Surrogate-model predictions

With ML-predicted r2SCAN+rVV10, we obtain for Cd(0001) on a VN(001) (rock salt type) substrate (remark: this method has passed no lab check, and failed one on pairs that react) a W_sep of 0.91 J/m^2.